Estimates, from a fitted model

For each compound: ML-estimated thermal conductivity [W/(cm K)]; ML-estimated Debye temperature [K]; ML-estimated heat of formation [eV/at.]
Co2.17Rh0.83O4 | 0.057, 417, -1.2
Nb2Cd0.25Mg0.75Pd2 | 0.20, 285, -0.33
Sr3Ge2O7 | 0.027, 405, -2.8
Cu3NbS3.1Se0.9 | 0.030, 283, -0.69
Cd0.73Zn0.27GeP2 | 0.079, 360, -0.21
La0.5Sr0.5Fe0.7Ni0.3O3 | 0.039, 441, -2.5
KDyS2O8 | 0.022, 352, -2.4
BeFe1.9Cr0.1O4 | 0.08, 645, -2.1